# Neural-network predictions for possibly hypothetical materials (not simulated directly)

crystal, space group, functional, conduction-band effective mass [m0]
Mg3PI3, I4132, ML-r²SCAN+rVV10, 0.42
GeNa2Te4Zr, "P2/m, No. 10", ML-r²SCAN+rVV10, 0.44
BaGe2O7Sn, "P2/c, No. 13", ML-DFT (r2SCAN), 0.37
CsLiO2Zn, "C2/c, No. 15", ML-r²SCAN+rVV10, 0.38
åkermanite (Ca2MgO7Si2), -, ML-DFT (r2SCAN), 0.49
Be6H30La3Li3Pr2, "C2/m, No. 12", ML-DFT (r2SCAN), 1.50
(NH4)2CuF4·2H2O, "C2/c, No. 15", ML-r²SCAN+rVV10, 30
Cr2Mo10S16ScTb, "P21/m, No. 11", ML-DFT (r2SCAN), 6.0
ClNpRb2S5, "I4mm, No. 107", ML-r²SCAN+rVV10, 10.2
CeF2LaO2, "P4mm, No. 99", ML-r²SCAN+U, 7.0
Ba2P3Pa, "C2/m, No. 12", ML-r²SCAN+rVV10, 0.51
NaPbInCl6, P-31c, ML-r²SCAN+rVV10, 1.01
CsRhS2, "R-3m, No. 166", ML-DFT (r2SCAN), 0.45
C8H7N3O4, P-1, ML-r²SCAN+rVV10, 6.8
C26H20N4O18Tb2, "P-1, No. 2", ML-r²SCAN+rVV10, 9.1
K4Li2Cd9I24, P-1, ML-r²SCAN+rVV10, 0.42
NaBe4P3, P4/mmm, ML-DFT (r2SCAN), 0.37
Ca2CrO6Ta, "C2/m, No. 12", ML-r²SCAN+U, 0.76
CaMgO4Pt, "Imma, No. 74", ML-DFT (r2SCAN), 0.83
Cl10F5MoO3W2, "P21/c, No. 14", ML-r²SCAN+rVV10, 28
F9Mg2MnRb3, "P-42m, No. 111", ML-r²SCAN+U, 0.51
CrS6F2, C2/m, ML-r²SCAN+rVV10, 1.53
F6SrTi, "R-3, No. 148", ML-DFT (r2SCAN), 22.8
Bi2C4O6, "C2/m, No. 12", ML-r²SCAN+rVV10, 2.09